Machine-learning estimates, not calculations

| Compound | System | Functional | Migration barrier [eV] |
|---|---|---|---|
| 4H-SiC | vacancy-assisted diffusion of substitutional Bi on C sites, q = 0 | surrogate r²SCAN | 5.17 |